Machine-learning estimates, not calculations

crystal	symmetry	case	theory	result
θ-Al2O3	-	+3 state of Mn on interstitial sites	surrogate r2SCAN	diffusion barrier 0.92 eV
wurtzite ZnO	-	interstitially diffusing N, q = 0	ML-predicted r2SCAN	migration energy 1.68 eV
Rh	Fm-3m	vacancy-mediated potassium diffusion, fcc, on Rh's site, paired with a vacancy of Rh	ML-r2SCAN	migration enthalpy 2.17 eV
3C-SiC	-	Cl_C-V_C pair in the -1 charge state	surrogate r2SCAN	migration barrier 4.1 eV
GaP	-	vacancy-mediated N_P (V_P partner) [-1], zinc-blende	ML-estimated r2SCAN	migration barrier 2.62 eV
ZrN	Fm-3m	S hopping via vacancies, rock-salt, on Zr's site, paired with a vacancy of Zr	ML-predicted r2SCAN	migration barrier 3.17 eV
SnO2	-	Fe interstitial in the +3 charge state, rutile	ML-estimated r2SCAN	activation energy for migration 0.56 eV
MgO	-	Ge_Mg-V_Mg pair in charge state 0, rock-salt	ML-predicted r2SCAN	long-range migration barrier 2.56 eV
Y3Al5O12	Ia-3d	Ru migration by the interstitial mechanism, garnet, charge +3	ML-estimated HSE06	migration enthalpy 1.41 eV
ZrSiO4	I41/amd	As interstitial, q = +1, zircon-type	ML-predicted r2SCAN	rate-limiting migration barrier 0.6 eV
AlN	P63mc	Hf substituting Al and migrating via a Al vacancy carrying total charge -2, wurtzite	ML-r2SCAN	migration energy 2.7 eV
zinc-blende GaAs	-	Re(Ga) diffusing via V(Ga) in the -2 charge state	ML-HSE06	migration barrier 2.37 eV
Sc2O3	-	interstitially diffusing S with charge 0, bixbyite	ML-predicted r2SCAN	migration barrier 1.39 eV
monoclinic ZrO2	-	Si interstitial in the 0 charge state	surrogate r2SCAN	migration enthalpy 2.23 eV
BAs	F-43m	vanadium migration by the interstitial mechanism, zinc-blende, charge +2	estimated r²SCAN	migration barrier 2.81 eV
Ga2O3	C2/m	Br atom at an interstitial site carrying total charge +3, β-phase	ML-r2SCAN	migration barrier 0.76 eV
TiN	-	Hf on Ti moving with a neighbouring V_Ti, rock-salt	surrogate r2SCAN	rate-limiting migration barrier 4.52 eV
La2O3	P-3m1	Co migration by the interstitial mechanism, hexagonal, charge -1	ML-r2SCAN	migration barrier 0.82 eV
BN	-	interstitial Co atom in the +3 charge state, hexagonal	surrogate r2SCAN	migration barrier 0.69 eV
zinc-blende ZnTe	-	O_Te bound to a nearest-neighbour Te vacancy in the 0 charge state	ML-estimated r2SCAN	rate-limiting migration barrier 2.02 eV
ZnSe	F-43m	Te_Se-V_Se pair in charge state +2, zinc-blende	ML-predicted HSE06	kinetic barrier to long-range diffusion 1.76 eV
germanium	-	P in interstitial configuration, q = 0	ML-estimated HSE06	migration enthalpy 0.46 eV
CdTe	-	interstitial Ge in charge state +4, zinc-blende	surrogate HSE06	rate-limiting migration barrier 1.32 eV
SiO2	P3221	Zr migration by the interstitial mechanism, α-quartz, charge +1	estimated r2SCAN	long-range migration barrier 0.54 eV
In2O3	Ia-3	interstitial Si diffusion, bixbyite, charge 0	ML-r2SCAN	hopping barrier for long-range diffusion 1.54 eV
Si	Fd-3m	Ag migration by the interstitial mechanism, diamond-cubic, charge 0	ML-r2SCAN	migration barrier 0.34 eV
Cu2O	Pn-3m	+3 state of N atom at an interstitial site, cuprite	ML-HSE06	hopping barrier for long-range diffusion 1.01 eV
orthorhombic YF3	-	diffusing Pt interstitials carrying total charge 0	surrogate r2SCAN	energy barrier for diffusion (excluding formation) 1.16 eV
rhombohedral LaAlO3	-	interstitial Mn with charge +2	surrogate r2SCAN	migration energy 1.45 eV
wurtzite GaN	-	I atom at an interstitial site with charge +3	ML-r2SCAN	migration barrier 1.34 eV
WC-type TaN	-	Li_N + V_N complex	ML-estimated r2SCAN	rate-limiting migration barrier 4.13 eV
monoclinic HfO2	-	Si atom at an interstitial site in the 0 charge state	ML-r2SCAN	activation energy for migration 2.31 eV